# Surrogate-model predictions for real and hypothetical materials (not first-principles results)

ScZrInGa (P4mm) / ML-r²SCAN / ε″ (interband, 0.75 eV): 36
Sr9Gd2Mo8Se3O41 (P-1) / ML-HSE06 / electronic polarisability: 57 Å³ per formula unit